Machine-learning estimates, not calculations

When a Cu<sub>3</sub>Al(021)/AuI(001) junction is calculated with surrogate r2SCAN+rVV10 (remark: this method failed a lab check: work of separation), the work of separation is 0.52 J/m².
When a Cs(111)/Ag<sub>2</sub>BaS<sub>2</sub>(0001) junction is calculated with surrogate r2SCAN+rVV10 (remark: this method failed a lab check: work of separation), the work of separation is 0.45 J/m².
We ran surrogate r2SCAN+rVV10 on a TiO(20-1)/Mg<sub>2</sub>V<sub>2</sub>O<sub>7</sub>(001) junction (remark: this method failed a lab check: work of separation) and found that its work of separation is 1.89 J/m².
When a TmTl(110)/trigonal SiO<sub>2</sub>(10-10) junction is calculated with surrogate r2SCAN+rVV10 (remark: this method failed a lab check: work of separation), the work of separation is 2.98 J/m².
When Pm-3m LaPb3(100) on Fm-3m Na2O(111) is calculated with surrogate r2SCAN+rVV10 (remark: this method failed a lab check: work of separation), the work of separation is 0.72 J/m².
When P4/mmm MnAl(001) on P42/mnm IrO2(110) is calculated with surrogate r2SCAN+rVV10, the work of separation is 4.25 J/m².
When a KO(110)/CdTe(100) junction is calculated with surrogate r2SCAN+rVV10, the work of separation is 0.62 J/m².
We ran surrogate r2SCAN+rVV10 on Pm-3m Ni3Si(100) on Cmcm HfGe2(010) and found that its work of separation is 4.27 J/m².
When a Nb<sub>3</sub>B<sub>2</sub>(110)/Pt<sub>2</sub>Ge(10-10) junction is calculated with surrogate r2SCAN+rVV10, the work of separation is 4.8 J/m².
We ran surrogate r2SCAN+rVV10 on a ScSb(100)/orthorhombic BaTiO<sub>3</sub>(010) junction (remark: this method failed a lab check: work of separation) and found that its work of separation is 1.23 J/m².
When a cubic LaAlO<sub>3</sub>(110)/InAs(110) junction is calculated with surrogate r2SCAN+rVV10, the work of separation is 0.54 J/m².
When a SrS<sub>2</sub>(112)/LaInO<sub>3</sub>(100) junction is calculated with surrogate r2SCAN+rVV10, the work of separation is 1.41 J/m².
When a LaMg<sub>2</sub>(100)/NbC(100) junction is calculated with surrogate r2SCAN+rVV10, the work of separation is 2.08 J/m².
When a NbRh<sub>3</sub>(110)/TiB<sub>2</sub>(0001) junction is calculated with surrogate r2SCAN+rVV10, the work of separation is 6.13 J/m².
When a SnSe<sub>2</sub>(0001)/cubic ZnS(111)B junction is calculated with surrogate r2SCAN+rVV10, the work of separation is 0.33 J/m².
When a ThGe(100)/V<sub>2</sub>B<sub>3</sub>(010) junction is calculated with surrogate r2SCAN+rVV10, the work of separation is 4.1 J/m².